These calculated values have been blurred a little, so none is exact

Within approximate hybrid DFT (HSE06), a defect pair of antisite B on the N sublattice and antisite B on the N sublattice in hexagonal BN (remark: B_N(+1) may not be converged) is found to have a binding energy (B$_\text{N}^{0}$ + B$_\text{N}^{+}$ ⇌ (B$_\text{N}$–B$_\text{N}$)$^{+}$, positive means attraction) of 3.64 eV.

A defect pair of a S-for-O substitution and a Cu interstitial defect in alpha-quartz SiO$_{2}$ was studied in approximate hybrid DFT (HSE06) (remark: the host may rearrange around S_O–Cu_i(-1); the host may rearrange around Cu_i(-1)), where its binding energy (S$_\text{O}^{0}$ + Cu$_\text{i}^{-}$ ⇌ (S$_\text{O}$–Cu$_\text{i}$)$^{-}$, positive means attraction) equals 0.49 eV.